amorphous Sn68Ni19Sb13 oxide by ML-r2SCAN+rVV10 (remark: a learned potential made the glass) -> elastic modulus 122 GPa
amorphous Ge25Sb23Te52 by ML-r2SCAN+rVV10 (remark: a learned potential made the glass) -> elastic modulus 24.3 GPa